monoclinic Ga6Sr5O14 [P2_1/c]
functional: ML-DFT-HSE06
predicted energy gap: 4.74 eV

Sr2LuWO6 [C2/m]
functional: ML-evGW0
predicted energy gap: 1.44 eV

monoclinic BeAgFrCl4 [P2_1/m]
functional: ML-DFT-HSE06
predicted energy gap: 5.08 eV

triclinic SnSr3Ba3Se5S2 [P-1]
functional: ML-DFT-HSE06
predicted energy gap: 2.49 eV

monoclinic BeNa2SiSe4 [C2/m]
functional: ML-DFT-HSE06
predicted energy gap: 3.12 eV

tetragonal SnGa2BeP4 [I-4]
functional: ML-DFT-HSE06
predicted energy gap: 1.81 eV

triclinic Ga4Ti3O12 [P-1]
functional: ML-DFT-HSE06
predicted energy gap: 4.37 eV

orthorhombic HfLa2O5 [Cmcm]
functional: ML-DFT-HSE06
predicted energy gap: 5.22 eV

rhombohedral RuFeMn2O6 [R3]
functional: ML-GW (G0W0@r2SCAN)
predicted energy gap: 0.66 eV

monoclinic Cr2P3TeO12 [Cc]
functional: ML-DFT-HSE06
predicted energy gap: 2.03 eV

Y2PtO5 [C2/m]
functional: ML-DFT-HSE06
predicted energy gap: 3.47 eV

orthorhombic RhSc2LiS5 [Cmc2_1]
functional: ML-DFT-HSE06
predicted energy gap: 1.52 eV

ScCoSi3 [Pnma]
functional: ML-DFT-HSE06
predicted energy gap: 0.00 eV

cubic Te3MgSe6 [Fm-3m]
functional: ML-DFT-HSE06
predicted energy gap: 0.40 eV

orthorhombic Cd2Mg2Te3Se [Pbcn]
functional: ML-DFT-HSE06
predicted energy gap: 2.39 eV

rhombohedral Sc4SO2 [R3m]
functional: ML-DFT-HSE06
predicted energy gap: 0.00 eV